Machine-learned estimates follow: all values approximate what the named method would give, and none is a calculation or measurement. Some random noise has been added.

Evaluating the segregation energy (final minus initial energy as the dopant leaves the semiconductor interior for the best interface site) for an extra Ru atom between lattice sites at an interface site in the Pd$_2$Ge/Si(111) stack (remark: an idealized interface) with ML-predicted DFT-r2SCAN gives -1.78 eV.
The ML-predicted DFT-r2SCAN number for the segregation energy (minimum dopant energy over interface sites minus its energy within the semiconductor) of substitutional C placed at the PtTe$_2$-on-Si(110) interface (remark: an idealized interface) is about 0.53 eV.
With exchange and correlation described by ML-predicted DFT-HSE06, the binding energy (positive if they attract) (between neutral defects) for a S interstitial defect complexed with a N substitutional on O in InGaZnO4 (P2/m, ordered alloy structure) is 1.9 eV.
The value we adopt for the ML-predicted DFT-r2SCAN segregation energy (final minus initial energy as the dopant leaves the semiconductor interior for the best interface site) of Al on a host lattice site at the interface of Au (fcc) on Ge(110) (remark: an idealized interface) is -1.02 eV.
Evaluating the film-substrate work of separation (including relaxation, with the impurity remaining on the surface where it is more stable) for tetragonal zirconia-structured HfO$_2$(101) covered first with 1.3e15 N atoms per square centimetre and then with Os(0001) (remark: not checked against measurements) with ML-predicted DFT-r2SCAN gives about 0.2 J m-2.
Property: binding energy (positive if bound) for neutral pair from neutral constituents; system: interstitial Au next to interstitial C in zinc-blende SiGe (F-43m, an ordered alloy); ML-predicted DFT-HSE06 value: 1.3 eV.
For the Pt interstitial paired with a Fe substitutional on Ge in zinc-blende Si0.5Ge0.5 (F-43m, chemically ordered alloy), the pairing energy (positive = bound) for neutral pair from neutral constituents at the ML-predicted DFT-HSE06 level of theory is about 1.7 eV.
If ML-predicted DFT-r2SCAN is used for In(101)/baddeleyite-structured ZrO$_2$(111) with F at 3/4 monolayer coverage between film and substrate (remark: not checked against measurements), the resulting separation energy per unit area (after relaxation, impurity kept on the side that minimizes the energy) is 1.3 J m-2.
ML-predicted DFT-HSE06 predicts the binding energy for neutral defects (positive = bound) for the Mo-vacancy pair (Mo(i)–V(O)) in zircon-type hafnium(IV) silicate to be about 3.42 eV.
The interfacial segregation energy that ML-predicted DFT-r2SCAN assigns to Hf at an interstitial site located at the Ge(100)/Ti boundary (remark: an idealized interface) is about -2.0 eV.
In the case of Al at an interstitial site at the buried interface of ErS (relaxed from COD 1527342)-covered SiGe(110) (remark: an idealized interface), the interfacial segregation energy (energy at the preferred interface site, taking the semiconductor interior as zero) from ML-predicted DFT-r2SCAN is -3.6 eV.
In this work, the interfacial segregation energy for an interface between Ca$_2$N (relaxed from COD 2200084) and Si(111) containing the N_i defect (remark: an idealized interface) at the ML-predicted DFT-r2SCAN level is about -2.17 eV.
Note on the Nb(i)-Cu(i) associate in Ge: binding energy of the complex (positive means attraction) for neutral pair from neutral constituents with ML-predicted DFT-HSE06 is 0.5 eV.
Modelling the Pt(001)/Pd$_2$Si(11$\bar{2}$1) junction incorporating 9.4e14 N atoms per square centimetre (remark: this method has passed no lab check, and failed one on pairs that react) with ML-predicted r2SCAN+rVV10, one finds that the work of separation is 1.4 J m-2.
Modelling H at an interstitial site at the interface that Si(100) forms with Nb$_3$Ge (remark: an idealized interface) with ML-predicted DFT-r2SCAN, one finds that the segregation energy is -1.9 eV.
The ML-predicted DFT-r2SCAN number for the segregation energy (energy change on moving the dopant from inside the semiconductor to its most stable interface site) of the Se-on-Si substitution placed at the ZrGe-on-SiGe(110) interface (remark: an idealized interface) is about -2.3 eV.
Question: For the defect in Si-I made by adding an extra Pt atom between lattice sites to a single B3V defect, what is the interstitial detachment energy (cost of moving the added interstitial far from the cluster, all species neutral) in ML-predicted DFT-HSE06? Answer: 4.63 eV.
For a Fe–Fe defect pair (Fe_Ge–Fe_Ge) in Ge, the binding energy (positive = bound) for neutral defects at the ML-predicted DFT-HSE06 level of theory is 1.0 eV.
